{"formula": "AgCF3O3S", "sg": "Ibca", "xc": "ML-r²SCAN+rVV10", "stiffness coefficient c44 [GPa]": 5.3}
{"formula": "SrMgAuZn", "sg": "Amm2", "xc": "ML-r2SCAN", "Poisson's coefficient ν": 0.305}
{"formula": "B14H14IN3O2", "sg": "P-1", "xc": "ML-r²SCAN+rVV10", "predicted band gap with SOC [eV]": 3.55}
{"formula": "Co8Ga3GeTi4", "sg": "R-3m", "xc": "ML-r2SCAN", "electronic density of states at the Fermi level N(E_F) [per eV per atom]": 0.276}